Estimates for ideal, clean interfaces

estimated r²SCAN+rVV10 run on tetragonal Zr5Te4 (110) on top of orthorhombic TlF3 (010) (remark: this method failed a lab check: work of separation) finished: work of separation = 3.78 J/m²
estimated r²SCAN+rVV10 run on I4/m Hf5Te4(100) on I4/mmm VNi3(001) finished: work of separation = 2.05 J/m²
estimated r²SCAN+rVV10 run on P63/mmc Nb2AlC(0001) on R-3c NdAlO3(10-14) (remark: this method failed a lab check: work of separation) finished: work of separation = 2.45 J/m²
estimated r²SCAN+rVV10 run on Fm-3m LiBr(110) on Pnma BaBr2(101) finished: work of separation = 0.43 J/m²
estimated r²SCAN+rVV10 run on cubic ZrRu (110) on top of hexagonal Dy (0001) finished: work of separation = 3.21 J/m²
estimated r²SCAN+rVV10 run on orthorhombic Sr2Si (001) on top of tetragonal SrO2 (001) finished: work of separation = 1.39 J/m²
estimated r²SCAN+rVV10 run on cubic RuAl (111) on top of tetragonal Zr2Si (211) finished: work of separation = 5.06 J/m²
estimated r²SCAN+rVV10 run on orthorhombic YF3 (010) on top of cubic SrSe (100) finished: work of separation = 0.5 J/m²
estimated r²SCAN+rVV10 run on cubic LaP (100) on top of trigonal Sm2O2Se (01-11) finished: work of separation = 0.74 J/m²
estimated r²SCAN+rVV10 run on cubic Cu3Au (111) on top of rhombohedral LaAlO3 (0001) (remark: this method failed a lab check: work of separation) finished: work of separation = 0.95 J/m²
estimated r²SCAN+rVV10 run on Al (111) deposited on PbWO4 (001) (remark: this method failed a lab check: a work of adhesion's change between two substrates) finished: work of separation = 0.95 J/m²
estimated r²SCAN+rVV10 run on orthorhombic Ti6Ge5 (010) on top of cubic LiBr (100) (remark: this method failed a lab check: work of separation) finished: work of separation = 0.52 J/m²